Estimates, from a fitted model

# ML-estimated bandgap [electron volts]; ML-estimated static dielectric constant; ML-estimated high-frequency dielectric constant
Tl4Sb2O11: 2.12 17.6 5.4
Cr5Mn4CsTe12: 0.40 15.6 12
Ca0.7Te0.6Pb0.3Se0.35S0.05: 1.45 25.5 9
DySCl0.95F0.05: 3.36 12.1 4.6
LaYbTe3: 0.74 19.9 11
CsPb0.59Sn0.41I3: 1.36 26.4 6.3
RbSH (rubidium hydrogen sulfide): 4.42 6.1 2.8
Hg3Cs2Si2S8: 2.95 11.6 4.8
CdAl1.8Zn0.2Se4: 2.99 8.7 5.6
ScGd2SbO7: 4.81 23.3 4.2
Fm-3m YAgCs2Cl6: 5.37 8.8 2.9
Y0.13FeBi0.87O3: 2.19 43.3 6.4
Ga2Te0.12S2.88: 2.90 9.4 5.4
Co2.4Al0.6O4: 1.97 10.6 5.5
C2/m Cu3KSe2: 1.20 13.1 7.5
YAl3Se6: 2.60 11.7 5.8